Machine-learning estimates, not calculations

ferroelectric orthorhombic HfO2, Nb_Hf substitutional defect as a nearest neighbour of Zr substituting for Hf by ML-HSE06 (remark: shallow levels aren't counted) → (+1/0) level measured from the valence band maximum 3.8 eV